Estimates, from a fitted model

For each compound: ML-estimated bulk modulus [GPa]; ML-estimated point of fusion [kelvins]; ML-estimated Debye temperature [K]; ML-estimated mean atomic volume [Å³]; ML-estimated formation enthalpy [eV/atom]
Bi2TiBaTeO5 | 59, 1362, 240, 18.14, -2.09
VScS2O8 | 36, 1042, 400, 12.78, -2.19
SbPSe | 30, 759, 210, 25.4, -0.14
HgSrSe2 | 40, 1176, 180, 28.4, -1.25
Sm4SnSb2 | 61, 1932, 210, 29.7, -1.11
Ag3PSe3 [R3c] | 29, 764, 130, 22.8, -0.15
VAl2 | 120, 1702, 600, 14.70, -0.24
Pt2CsSb2 | 36, 1294, 140, 28.4, -0.50